A fitted model's guesses (not simulated directly)

[ML-r2SCAN with HSE06 band edges] VP4 on a Si(100) substrate, with Ga segregated at the interface (remark: this method failed a lab check): barrier height ΦBn = 0.48 eV
[ML-r2SCAN with HSE06 band edges] Eu on a ZnO(000-1) substrate (remark: this method failed a lab check): barrier height ΦBn = -0.11 eV
[ML-r2SCAN with HSE06 band edges] ErAu2 on a BeTe(001) substrate (remark: this method failed a lab check; 4f levels left out): barrier height ΦBn = 1.46 eV
[ML-r2SCAN with HSE06 band edges] Nb2Se on a CdTe(001) substrate (remark: this method failed a lab check): barrier height ΦBn = 0.42 eV
[ML-r2SCAN with HSE06 band edges] Ta2Se on a 3C-SiC(100) substrate (remark: this method failed a lab check): barrier height ΦBn = 0.31 eV
[ML-r2SCAN with HSE06 band edges] ZrB12 on a GaAs(110) substrate (remark: this method failed a lab check): barrier height ΦBn = 0.39 eV
[ML-r2SCAN with HSE06 band edges] VPd3 on a SiGe(110) substrate (remark: this method failed a lab check): barrier height ΦBn = 0.77 eV
[ML-r2SCAN with HSE06 band edges] YAu on a GaAs(110) substrate (remark: this method failed a lab check): barrier height ΦBn = 0.45 eV
[ML-r2SCAN with HSE06 band edges] BeCu on AlAs(001) (remark: this method failed a lab check): barrier height ΦBn = 0.90 eV
[ML-r2SCAN with HSE06 band edges] TiN on a 6H-SiC(0001) substrate (remark: this method failed a lab check): barrier height ΦBn = 1.35 eV
[ML-r2SCAN with HSE06 band edges] WSi2 on an α-Ga2O3(11-20) substrate (remark: this method failed a lab check): barrier height ΦBn = 0.34 eV
[ML-r2SCAN with HSE06 band edges] Ti5Si3 on c-BN(110) (remark: this method failed a lab check): barrier height ΦBn = 3.12 eV
[ML-r2SCAN with HSE06 band edges] Ag3In on an AlGaN2(0001) substrate (remark: this method failed a lab check): barrier height ΦBn = 1.57 eV
[ML-r2SCAN with HSE06 band edges] YAg on an AlGaN2(10-10) substrate (remark: this method failed a lab check): barrier height ΦBn = 1.68 eV
[ML-r2SCAN with HSE06 band edges] Hf2Cu on an AlN(000-1) substrate (remark: this method failed a lab check): barrier height ΦBn = 1.15 eV
[ML-r2SCAN with HSE06 band edges] Mo3S4 on a ZnO(0001) substrate (remark: this method failed a lab check): barrier height ΦBn = -0.49 eV
[ML-r2SCAN with HSE06 band edges] SrVO3 on an AlGaN2(10-10) substrate (remark: this method failed a lab check): barrier height ΦBn = 2.05 eV
[ML-r2SCAN with HSE06 band edges] ScPd on an AlP(110) substrate (remark: this method failed a lab check): barrier height ΦBn = 0.49 eV
[ML-r2SCAN with HSE06 band edges] Hf2Si on InAs(110) (remark: this method failed a lab check): barrier height ΦBn = -0.47 eV
[ML-r2SCAN with HSE06 band edges] TiOs on a CdTe(001) substrate (remark: this method failed a lab check): barrier height ΦBn = 0.50 eV
[ML-r2SCAN with HSE06 band edges] Nb5Te4 on a SiGe(110) substrate (remark: this method failed a lab check): barrier height ΦBn = 0.65 eV
[ML-r2SCAN with HSE06 band edges] NbB2 on a ZnO(000-1) substrate (remark: this method failed a lab check): barrier height ΦBn = 0.05 eV
[ML-r2SCAN with HSE06 band edges] RuAl on an AlGaN2(000-1) substrate (remark: this method failed a lab check): barrier height ΦBn = 2.10 eV
[ML-r2SCAN with HSE06 band edges] ScNiGa2 on a Ge(100) substrate (remark: this method failed a lab check): barrier height ΦBn = 0.32 eV
[ML-r2SCAN with HSE06 band edges] Y on a F-terminated diamond(100) substrate (remark: this method failed a lab check): barrier height ΦBn = 0.37 eV
[ML-r2SCAN with HSE06 band edges] ZrGe on a GaN(000-1) substrate (remark: this method failed a lab check): barrier height ΦBn = 0.50 eV
[ML-r2SCAN with HSE06 band edges] Zr5Ge3 on a β-Ga2O3(001) substrate (remark: this method failed a lab check): barrier height ΦBn = -0.03 eV
[ML-r2SCAN with HSE06 band edges] LaH2 on an AlGaN2(10-10) substrate (remark: this method failed a lab check): barrier height ΦBn = 1.65 eV
[ML-r2SCAN with HSE06 band edges] Re2P on an AlN(000-1) substrate (remark: this method failed a lab check): barrier height ΦBn = 2.32 eV
[ML-r2SCAN with HSE06 band edges] Er5Si3 on a Si(111) substrate, with O segregated at the interface (remark: this method failed a lab check; 4f levels left out): barrier height ΦBn = 0.27 eV
[ML-r2SCAN with HSE06 band edges] Lu5Si3 on a Si(111) substrate, with La segregated at the interface (remark: this method failed a lab check): barrier height ΦBn = 0.27 eV
[ML-r2SCAN with HSE06 band edges] Pt3Te4 on a Si(110) substrate, with La segregated at the interface (remark: this method failed a lab check): barrier height ΦBn = 0.59 eV